| Crystal | Space group | Theory | Estimated least direct gap with spin-orbit coupling [eV] |
|---|---|---|---|
| trigonal BiPdTaO6 | P-31c | ML-HSE06 hybrid DFT | 2.10 |